Learned estimates of DFT results for materials that may not exist (not simulated directly):

ML-r²SCAN+rVV10 with HSE06 band edges run on film of Fm-3m TiC(100) on P21/c Ba2Bi2O5(100) (remark: this method failed a lab check) finished: n-type Schottky barrier height = 0.74 eV
ML-r²SCAN+rVV10 with HSE06 band edges run on film of Pm-3m YZn(110) on P63mc ZnS(10-10) [4H polytype] (remark: this method failed a lab check) finished: n-type Schottky barrier height = 1.00 eV
ML-r²SCAN+rVV10 with HSE06 band edges run on film of Cmcm SrSn(010) on P42/mnm RuIn3(101) (remark: this method failed a lab check) finished: n-type Schottky barrier height = 0.29 eV
ML-r²SCAN+rVV10 with HSE06 band edges run on Pnnm PtGe2(110) on Fdd2 TiP2S6(100) (remark: this method failed a lab check) finished: n-type Schottky barrier height = 0.53 eV
ML-r²SCAN+rVV10 with HSE06 band edges run on film of P42/mnm IrO2(110) on Fm-3m NaI(100), lattice match 2 (remark: this method failed a lab check) finished: n-type Schottky barrier height = 2.74 eV
ML-r²SCAN+rVV10 with HSE06 band edges run on P63/mmc TaS2(0001) on Fm-3m Zn2Sn(111) (remark: this method failed a lab check) finished: n-type Schottky barrier height = 0.56 eV
ML-r²SCAN+rVV10 with HSE06 band edges run on film of Pm-3m HoMg(100) on I-42d ZnSnAs2(110) (remark: this method failed a lab check; 4f levels left out) finished: n-type Schottky barrier height = 0.13 eV
ML-r²SCAN+rVV10 with HSE06 band edges run on film of Im-3m Na(100) on F-43m BeS(111)B (remark: this method failed a lab check) finished: n-type Schottky barrier height = 0.98 eV
ML-r²SCAN+rVV10 with HSE06 band edges run on film of P4/mmm TiAl(101) on P31c Ge3N4(10-10) (remark: this method failed a lab check) finished: n-type Schottky barrier height = 1.25 eV
ML-r²SCAN+rVV10 with HSE06 band edges run on film of Pm-3m HoHg(111) on F-43m ScAuSn(110) (remark: this method failed a lab check; 4f levels left out) finished: n-type Schottky barrier height = 0.27 eV
ML-r²SCAN+rVV10 with HSE06 band edges run on film of Fm-3m NbC(100) on Pnma BaCl2(100) (remark: this method failed a lab check) finished: n-type Schottky barrier height = 1.71 eV
ML-r²SCAN+rVV10 with HSE06 band edges run on film of Pm-3m HoTl(110) on P63/mmc SrAgP(0001) (remark: this method failed a lab check; 4f levels left out) finished: n-type Schottky barrier height = 0.91 eV
ML-r²SCAN+rVV10 with HSE06 band edges run on Immm Nb3B4(011) on Pn-3m SiC2N4(111) (remark: this method failed a lab check) finished: n-type Schottky barrier height = 2.53 eV
ML-r²SCAN+rVV10 with HSE06 band edges run on film of P41212 Ti5Si4(001) on P3121 BaZnO2(0001) (remark: this method failed a lab check) finished: n-type Schottky barrier height = 0.51 eV
ML-r²SCAN+rVV10 with HSE06 band edges run on film of Im-3m K(110) on P-4m2 AlGaAs2(112) [zincblende (110)] (remark: this method failed a lab check) finished: n-type Schottky barrier height = 0.69 eV
ML-r²SCAN+rVV10 with HSE06 band edges run on Pnma PtGe(001) on C2/m Ga2O3(100) (remark: this method failed a lab check) finished: n-type Schottky barrier height = 0.34 eV